To the reader: each result here is what a machine-learned model estimates the named functional would give, not a calculation or measurement. Some random noise has been added.

Note that the surrogate r2SCAN interfacial segregation energy (energy at the preferred interface site, taking the semiconductor interior as zero) for an extra S atom between lattice sites at an interface site in the In/Si(110) stack (remark: an idealized interface) is about -3.9 eV.
Result for a single Sc interstitial at the interface of GdSi2 (ThSi2 type) on Si(110) (remark: an idealized interface), surrogate r2SCAN level, energy of segregation (dopant at the optimal interface site minus dopant in the semiconductor): -2.5 eV.
With exchange and correlation described by surrogate r2SCAN, the bulk-to-interface transfer energy (dopant energy at the best interface site minus that in the semiconductor) for a single Al interstitial at an interface site in the Li/SiGe(110) stack (remark: an idealized interface) is about -2.09 eV.
Here the best-site segregation energy (interface minus semiconductor interior) for the Ca/SiGe(001) interface with the Se_Si substitutional defect (remark: an idealized interface) is given by surrogate r2SCAN as -2.80 eV.
The short answer is that the surrogate r2SCAN interfacial dopant segregation energy for the Pt interstitial at the Na/Si(001) interface (remark: an idealized interface) is -1.6 eV.
Using surrogate r2SCAN, we find that the segregation energy (final minus initial energy as the dopant leaves the semiconductor interior for the best interface site) for CoSi2 on Ge(001) with one Al atom in place of a host Ge atom at the interface (remark: an idealized interface) is -1.2 eV.
The energy of segregation (dopant at the optimal interface site minus dopant in the semiconductor) obtained with surrogate r2SCAN for an interstitial W atom at the interface of Si(111) with an overlayer of Sc5Si3 (remark: an idealized interface) is about -3.3 eV.
With the surrogate r2SCAN functional, the energy of segregation (dopant at the optimal interface site minus dopant in the semiconductor) for P substituting for Si at the buried interface of PtZn-covered Si(001) (remark: an idealized interface) works out to about -0.8 eV.
This section concerns a substitutional N atom at the interface of SiGe(001) with an overlayer of Pd2Ge (Fe2P type) (remark: an idealized interface), whose segregation energy per dopant atom in surrogate r2SCAN is about -1.6 eV.
For one Hf atom in an interstitial position at the interface of Re on Si(110) (remark: an idealized interface), the interfacial segregation energy at the surrogate r2SCAN level of theory is -2.8 eV.
Note that the surrogate r2SCAN interface segregation energy (lowest-energy interface site minus semiconductor bulk site) for one Cl atom in an interstitial position at the interface of Si(001) with an overlayer of LaGa2 (relaxed from COD 8101139) (remark: an idealized interface) is -4.1 eV.
Our surrogate r2SCAN estimate of the segregation energy for an extra B atom between lattice sites placed at the HfIr3-on-SiGe(110) interface (remark: an idealized interface) is -5.1 eV.
Within the surrogate r2SCAN approximation, the interface segregation energy (referenced to the dopant inside the semiconductor, negative if the best interface site attracts it) for an interstitial Ni atom sitting between the RhGe film and the Ge(001) surface (remark: an idealized interface) takes the value -1.9 eV.
We report the surrogate r2SCAN segregation energy (minimum dopant energy over interface sites minus its energy within the semiconductor) for Ru at an interstitial site at the buried interface of Sr-covered Si(110) (remark: an idealized interface) as about -1.78 eV.
What does surrogate r2SCAN give for the interface segregation energy (referenced to the dopant inside the semiconductor, negative if the best interface site attracts it) of the Bi-on-Si substitution at an interface site in the amorphous Y2O3/Si(001) stack (remark: an idealized interface; a learned potential made the glass)? -0.6 eV.
Using surrogate r2SCAN, we find that the segregation energy (best interface site versus semiconductor bulk, negative values favour pile-up) for interstitial Na sitting between the VSi2 film and the Ge(110) surface (remark: an idealized interface) is -1.79 eV.
